Estimates, from a fitted model

Columns: ML-estimated C11 [GPa]; ML-estimated melting temperature [K]
Mg$_{0.98}$Li$_{0.02}$Ag 83 1068
Hf$_{0.4}$Co$_{0.6}$C$_{0.94}$ 411 2055
ZnCrCo 245 1372
Cs2Na3Cl3F8 35.9 515
Er4RuSb12 127 1387
K$_2$RbFe$_2$F$_8$ 102 1108
LiMnO$_4$Sb 189 1569
Cr$_2$Si$_3$ 347 1670